ML-r2SCAN+rVV10 with HSE06 band edges gives SiO2(101) [I-42d] deposited on ScAlN2(010) [Pmc21] [wurtzite (10-10)] a valence offset (film less substrate) of -2.89 eV.
ML-r2SCAN+rVV10 with HSE06 band edges gives AlInN2(110) [Pmc21] [wurtzite (10-10)] deposited on Nd2O3(0001) [P-3m1] (remark: 4f levels left out) a valence offset (film less substrate) of 1.00 eV.
ML-r2SCAN+rVV10 with HSE06 band edges predicts that MgS(100) [Fm-3m] deposited on La2S3(0001) [R-3m] has a valence offset (film less substrate) of 0.72 eV.
ML-r2SCAN+rVV10 with HSE06 band edges gives SrO(100) [Fm-3m] deposited on LaSb5O12(10-11) [R-3m], fit 2 a valence offset (film less substrate) of 1.16 eV.
ML-r2SCAN+rVV10 with HSE06 band edges predicts that WO3(001) [P4/nmm] deposited on C(110) [Fd-3m] has a valence offset (film less substrate) of -0.69 eV.
ML-r2SCAN+rVV10 with HSE06 band edges gives Bi2MgO6(101) [P42/mnm] deposited on AlInP2(100) [P-4m2] [zincblende (110)] a valence offset (film less substrate) of -1.36 eV.
ML-r2SCAN+rVV10 with HSE06 band edges predicts that KZnF3(100) [Pm-3m] deposited on MgGeO3(110) [C2/c] has a valence offset (film less substrate) of -0.90 eV.
ML-r2SCAN+rVV10 with HSE06 band edges predicts that ZnPtF6(01-12) [R-3] deposited on Si2N2O(110) [Cmc21] has a valence offset (film less substrate) of -1.30 eV.
ML-r2SCAN+rVV10 with HSE06 band edges predicts that P63mc AlN(11-20) on P-43m Cu3VS4(100) has a valence offset (film less substrate) of -0.43 eV.
ML-r2SCAN+rVV10 with HSE06 band edges gives Ta2O5(110) [C2/c] deposited on SrP(10-10) [P-62m] a valence offset (film less substrate) of -3.83 eV.
ML-r2SCAN+rVV10 with HSE06 band edges predicts that K2Pt(111) [Fm-3m] deposited on GeSb2Te4(0001) [R-3m], fit 2 has a valence offset (film less substrate) of 0.17 eV.
ML-r2SCAN+rVV10 with HSE06 band edges gives Hf2N2S(01-11) [P-3m1] deposited on CuGaSe2(110) [I-42d] a valence offset (film less substrate) of -0.50 eV.
ML-r2SCAN+rVV10 with HSE06 band edges gives I4/mmm La2O2Te(101) on P63/mmc SrAgP(10-14) a valence offset (film less substrate) of -1.54 eV.
ML-r2SCAN+rVV10 with HSE06 band edges gives CdTe(110) [F-43m] deposited on SmSF(001) [P4/nmm] (remark: 4f levels left out) a valence offset (film less substrate) of 1.52 eV.
ML-r2SCAN+rVV10 with HSE06 band edges predicts that Ge(110) [Fd-3m] deposited on CuGaS2(110) [I-42d], fit 2 has a valence offset (film less substrate) of 1.26 eV.
ML-r2SCAN+rVV10 with HSE06 band edges predicts that Al2Ge2O7(110) [C2/c] deposited on NaH(100) [Fm-3m] has a valence offset (film less substrate) of -2.07 eV.